# Surrogate-model predictions for materials that may not exist (not first-principles results)

formula, space group, functional, estimated minimum direct band gap [eV]
monoclinic Cu14BaO8, "C2/c, #15", ML-hybrid DFT (HSE06), 2.22